Machine-learning estimates (not calculations).

With ML-r2SCAN, we obtain for Li3As (P63/mmc) a clamped-ion permittivity ε∞ computed with the r2SCAN functional of 6.62.

With ML-r2SCAN, we obtain for monoclinic NiCoZn (Cm) an E_f of -0.06 eV/atom.

With ML-r²SCAN+rVV10, we obtain for Ni2WO6 (P-1) (at 300 K) a lattice thermal conductivity without isotope scattering of 8.9 W/m-K.

With ML-HSE06, we obtain for tetragonal Ta₂GeW₆O₁₈ (P4₂nm) an ε∞ of 7.39.

With ML-r²SCAN+rVV10, we obtain for CaF₂(111) [Fm3̄m] grown on Ca₂ZnN₂(001) [I4/mmm] (remark: this method failed a lab check) a work of separation W_sep of 0.48 J/m^2.

With ML-r²SCAN+rVV10, we obtain for a-GaSeS (atomic ratio Ga:Se:S = 20:57:23) (remark: a learned potential made the glass) a formation energy E_f of -0.25 eV/atom.

Calculations on monoclinic Sc₂(SiN₂)₃ (Pm) with ML-r²SCAN, over all directions yield an effective mass of electrons of 1.80 m_0.

With ML-r²SCAN+U+rVV10, we obtain for monoclinic SrCa₂N₂ (P2₁/m) a hole effective mass of 2.16 m_0.